Predictions of a model fitted to DFT for materials that may not exist (not first-principles results)

Task: estimate the ML-r2SCAN+rVV10 result for melt-quenched amorphous Ta0.55Al0.32Hf0.13O2.12 (remark: a learned potential made the glass).
Answer: elastic modulus (E) 108 GPa